Compound & Theory & Remark & Electron barrier from the first layer into the second [eV] \\
\hline
InGaAs (87.5% In)–In$_{0.5625}$Al$_{0.3125}$Ga$_{0.125}$As heterointerface on a (001) InP substrate & ML-HSE06 + spin-orbit coupling & this method failed a lab check & 0.44 \\
In0.3125Ga0.6875Sb/MgSe0.875Te0.125 on GaSb(001) & ML-HSE06 + spin-orbit coupling & this method failed a lab check & 0.50 \\
AlAs0.1875Sb0.8125/In0.625Ga0.375As0.5Sb0.5 on InAs(001) & ML-HSE06 + spin-orbit coupling & this method failed a lab check & -0.94 \\
SiGe (28.125% Ge)–GeSn (12.5% Sn) heterointerface on a (110) Si$_{0.9375}$Ge$_{0.0625}$ substrate & ML-HSE06 + spin-orbit coupling & this method failed a lab check & -0.18 \\
In$_{0.1875}$Ga$_{0.8125}$As$_{0.0625}$Sb$_{0.9375}$–ZnTe heterointerface on a (001) GaSb substrate & ML-HSE06 + spin-orbit coupling & this method failed a lab check & 0.78 \\
AlGaSb (87.5% Al)–Hg$_{0.1875}$Zn$_{0.125}$Cd$_{0.6875}$Se heterointerface on a (001) AlAs$_{0.625}$P$_{0.375}$ substrate & ML-HSE06 + spin-orbit coupling & this method failed a lab check & -0.66 \\
ZnSeTe (56.25% Te)–InGaAs (81.25% In) heterointerface on a (001) InP substrate & ML-HSE06 + spin-orbit coupling & this method failed a lab check & -1.11 \\
In$_{0.3125}$Ga$_{0.6875}$As$_{0.875}$Sb$_{0.125}$–ZnSe heterointerface on a (110) Ge substrate & ML-HSE06 + spin-orbit coupling & this method failed a lab check & 0.29 \\
MgSTe (18.75% Te)–AlGaAs (75% Al) heterointerface on a (110) In$_{0.3125}$Ga$_{0.6875}$As substrate & ML-HSE06 + spin-orbit coupling & this method failed a lab check & -0.05 \\
GaSb/Zn0.5Mg0.5Se0.5Te0.5 on GaSb(001) & ML-HSE06 + spin-orbit coupling & this method failed a lab check & 0.33 \\
AlAs/GaAs0.5625P0.375Sb0.0625 on GaAs0.6875P0.3125(001) & ML-HSE06 + spin-orbit coupling & this method failed a lab check & 0.27 \\
In0.375Al0.0625Ga0.5625As/InAs0.6875P0.3125 on InP(001) & ML-HSE06 + spin-orbit coupling & this method failed a lab check & -0.11 \\
Al$_{0.8125}$Ga$_{0.1875}$As$_{0.25}$Sb$_{0.75}$–CdSeTe (18.75% Te) heterointerface on a (001) GaSb substrate & ML-HSE06 + spin-orbit coupling & this method failed a lab check & -1.03 \\
InAlAs (12.5% In)–In$_{0.4375}$Al$_{0.3125}$Ga$_{0.25}$As heterointerface on a (110) GaAs substrate & ML-HSE06 + spin-orbit coupling & this method failed a lab check & -0.13 \\
AlAs–In$_{0.25}$Al$_{0.75}$As$_{0.9375}$P$_{0.0625}$ heterointerface on a (001) GaAs substrate & ML-HSE06 + spin-orbit coupling & this method failed a lab check & 0.06 \\
In$_{0.25}$Ga$_{0.75}$As$_{0.3125}$Sb$_{0.6875}$–InAlAs (43.75% In) heterointerface on a (001) GaSb substrate & ML-HSE06 + spin-orbit coupling & this method failed a lab check & 0.18 \\
CdMgSe (31.25% Cd)–HgMgS (37.5% Hg) heterointerface on a (001) MgS$_{0.3125}$Se$_{0.6875}$ substrate & ML-HSE06 + spin-orbit coupling & this method failed a lab check & -0.59 \\
CdS0.375Se0.625/In0.0625Al0.9375Sb on MgSe0.25Te0.75(110) & ML-HSE06 + spin-orbit coupling & this method failed a lab check & 1.43 \\
InGaAs (43.75% In)–InAlAs (50% In) heterointerface on a (001) In$_{0.375}$Al$_{0.625}$As substrate & ML-HSE06 + spin-orbit coupling & this method failed a lab check & 0.49 \\
In0.5Ga0.5As0.1875P0.8125/In0.0625Al0.9375As0.5625P0.4375 on GaSb(001) & ML-HSE06 + spin-orbit coupling & this method failed a lab check & 0.21 \\
AlAs0.125P0.875/Ge on GaAs(110) & ML-HSE06 + spin-orbit coupling & this method failed a lab check & 0.25 \\
CdS–In$_{0.4375}$Al$_{0.5625}$As$_{0.8125}$Sb$_{0.1875}$ heterointerface on a (001) InP substrate & ML-HSE06 + spin-orbit coupling & this method failed a lab check & 0.62 \\
Al$_{0.9375}$Ga$_{0.0625}$As$_{0.6875}$P$_{0.3125}$–InAlP (31.25% In) heterointerface on a (001) In$_{0.375}$Al$_{0.625}$P substrate & ML-HSE06 + spin-orbit coupling & this method failed a lab check & -0.01 \\
InGaAs (93.75% In)–In$_{0.1875}$Al$_{0.8125}$As$_{0.4375}$Sb$_{0.5625}$ heterointerface on a (001) InP substrate & ML-HSE06 + spin-orbit coupling & this method failed a lab check & 1.13 \\